- Zn5PoS4 (space group I-4m2), (100) surface, from the bulk band edges: ML-r²SCAN VBM depth below vacuum 5.26 eV
- (10-1)-oriented monoclinic Os5As4S6 surface (space group No. 14), from the bulk band edges: ML-HSE06 VBM depth below vacuum 5.42 eV